compound; symmetry; theory; remark; ω_max(Γ) [cm⁻¹]
AgSnSbS4; No. 74; ML-HSE06+D3; without LO-TO splitting; 337
CdCl2 (cadmium chloride); No. 137; ML-r2SCAN+rVV10; without LO-TO splitting; 255
Ga7MoSi8O28; P1; ML-r2SCANh; without LO-TO splitting; 1156
ordered LaSmTe1.5S1.5; No. 8; ML-r2SCAN+rVV10; without LO-TO splitting; 279
TmBi2O4Br; No. 123; ML-r2SCAN+U; without LO-TO splitting; 553
Lu2SiGeO7; P21; ML-r2SCAN; without LO-TO splitting; 1010
CaLaAgTe3; Cmcm; ML-r2SCAN+rVV10; without LO-TO splitting; 165
MnV6GaCoO19; No. 91; ML-r2SCAN+U; without LO-TO splitting; 1008